Calculated results with some random noise added

[approximate HSE06] polar orthorhombic HfO2, one C atom in place of a host O atom directly beside C at a site normally held by O (remark: the host may rearrange around C_O–C_O(+8); C_O–C_O(+8) may not be converged; the host may rearrange around C_O–C_O(+6); C_O–C_O(+6) may not be converged; a level of C_O–C_O may be missing): transition level for +8/+6 relative to the VBM = 1.26 eV